Note: every value here is a machine-learned estimate of the named method's result; none was calculated or measured. Some random noise has been added.

The ML-r2SCAN+rVV10 functional places the relaxed separation energy per unit area for Ir(111)/rock salt-type VN(001) with 3.3e14 Al atoms per square centimetre between film and substrate (remark: this method has passed no lab check, and failed one on pairs that react) at 2.19 J/m².
If you need the film-substrate work of separation (including relaxation, with the impurity remaining on the surface where it is more stable) for Au(001) bonded to scheelite-type CaWO4(001) with O at a coverage of 1.08 ML in between (remark: not checked against measurements), ML-r2SCAN gives about 0.11 J/m2.
Within ML-r2SCAN, the work of separation for TaN-ended TaN(11-21) (ε-TaN structure) coated with Re(0001), with 0.81 ML of Cl at the boundary (remark: not checked against measurements) comes to about 1.6 J/m².
Within the ML-r2SCAN approximation, the relaxed film-substrate work of separation for rhombohedral oxyfluoride-type YOF(0001) coated with Co(0001), with F at a coverage of 0.57 ML at the boundary (remark: not checked against measurements) takes the value 0.5 J/m2.
The ML-r2SCAN number for the work of separation (relaxed, with the impurity staying on whichever surface gives the lower energy) of Rh(001) deposited over F at 3/4 monolayer coverage on ZrO2(100) (polar orthorhombic hafnia structure) (remark: not checked against measurements) is 1.1 J/m2.
Here the work of separation (relaxed separated slabs minus the joined interface, per unit area, with the impurity on its preferred side) for a film of Cu(111) on VB(101) (CrB structure) with a sheet density of 1.3e15 Cl atoms per cm² at the interface (remark: not checked against measurements) is given by ML-r2SCAN as 1.30 J/m2.
At the ML-r2SCAN level, the relaxed adhesion energy (work per area to split the interface, minimized over which surface keeps the impurity) for Cu(111)/bixbyite-type Y2O3(110) with C impurities at 6.3e14 cm⁻² between film and substrate (remark: not checked against measurements) is 1.0 J/m2.
The relaxed work of adhesion obtained with ML-r2SCAN+rVV10 for a layer of Sr(111) on a substrate of TaN-ended Ta2N(-12-11) (ε-Fe2N structure) with S impurities at 2.9e14 cm⁻² sandwiched between them (remark: this method has passed no lab check, and failed one on pairs that react) is 1.7 J/m2.
For the Mg(0001)/β-YF3-type YF3(010) boundary decorated with S at 1/2 monolayer coverage (remark: not checked against measurements), the ML-r2SCAN work of adhesion (energy per area to part the interface into relaxed surfaces, leaving the impurity where the energy is lower) is 0.3 J/m².
Evaluating the relaxed interfacial work of separation for ε-TaN-type TaN(10-11) coated with TiN(001), with an amount of Cl equivalent to 1/3 ML at the boundary (remark: not checked against measurements) with ML-r2SCAN gives about 0.6 J/m2.
The ML-r2SCAN prediction for the relaxed work of adhesion of Ba(110) on N-ended antiperovskite-type Ti3AlN(001) with an amount of S equivalent to 1.75 ML between them (remark: not checked against measurements) is 1.6 J/m².
Q: What is the ML-r2SCAN+rVV10 relaxed work of separation (impurity left on the energetically preferred surface) for Al3Sc(111) in contact with SiO2(001) (α-cristobalite structure) across an interface containing 6.3e14 B atoms per square centimetre (remark: this method failed a lab check: a work of adhesion's change between two substrates)? A: 1.5 J/m².
Within the ML-r2SCAN approximation, the relaxed separation work for Mo(110) on Hf-ended SrHfO3(101) (orthorhombic perovskite structure) with O at a coverage of 0.89 ML where the two meet (remark: not checked against measurements) takes the value 0.7 J/m².
The work of separation that ML-r2SCAN assigns to Bi(0001)/anti-rutile-type Ti2N(111) with 9.3 atoms/nm² of O between film and substrate (remark: not checked against measurements) is 0.2 J/m².
In the ML-r2SCAN description of a layer of Sn(100) on a substrate of ZnAl2O4(001) (spinel structure) with 9.2 Mn atoms per square nanometre sandwiched between them (remark: not checked against measurements), the relaxed work of adhesion is 0.7 J/m2.
The ML-r2SCAN value of the film-substrate work of separation (including relaxation, with the impurity remaining on the surface where it is more stable) for Bi(0001) bonded to OsB2(110) (ruthenium diboride structure) with a sheet density of 5.2e14 F atoms per cm² in between (remark: not checked against measurements) is 0.4 J/m².
